# A fitted model's guesses for real and hypothetical materials

[ML-r²SCAN] YCuTe2 [C2/m], at 300 K: κ_L (isotopically pure) = 2.32 W/mK
[ML-r²SCAN] Si6HfN7 [R-3m]: G-modulus = 73 GPa
[ML-r²SCAN] Ba2Mg5Ag2Pd9W [Cm]: G-modulus = 27.9 GPa
[ML-r²SCAN] MgSO3·5H2O [P1], neutral S vacancy, S-rich: formation enthalpy = 2.56 eV
[ML-r²SCAN] amorphous Si89N11 at 2.382 g/cm³ (remark: a learned potential made the glass): zero-frequency dielectric constant = 16.8
[ML-HSE] Li3Ga3S4In20 [P3m1]: estimated E_g = 0.00 eV
[ML-r²SCAN+rVV10] stack of two YNI monolayers (remark: this method failed a lab check): work of adhesion (W_ad) = 0.233 J/m^2
[ML-r²SCAN+rVV10] Bi16WAl7V16 [P1]: G-modulus = 35.4 GPa
[ML-r²SCAN with HSE06 band edges] InGaP2(001)–TaIr3 interface (remark: this method failed a lab check): Schottky barrier to the conduction band = 0.74 eV
[ML-r²SCAN+rVV10 and PBEsol+U] NiPSe4 [P-1]: ε_∞ = 9.7
[ML-r²SCAN] Zn6Cu2Pd [P-62m]: bulk elastic modulus = 122 GPa
[ML-r²SCAN+rVV10] stack of two CaSb2F12 monolayers (remark: this method failed a lab check): work of adhesion (W_ad) = 0.252 J/m^2